Machine-learning estimates, not calculations

film of P6_3/mmc Re (0001) on P-4m2 AlInP2 (112) [zincblende (110)] by ML-estimated r2SCAN+rVV10 (remark: this method failed a lab check: work of separation) -> work of separation per unit area 2.9 J m⁻²
P-3m1 Ag2F(01-11) on P-6m2 ZrTe(10-11) by ML-estimated r2SCAN+rVV10 -> work of separation per unit area 2.5 J m⁻²
film of P4_2/mnm MoO2 (100) on Fm-3m Co2FeAl (100) by ML-estimated r2SCAN+rVV10 -> work of separation per unit area 2.1 J m⁻²
film of Pmmn Cu3Al (001) on P6_3/mmc Re (10-11) by ML-estimated r2SCAN+rVV10 -> work of separation per unit area 4.3 J m⁻²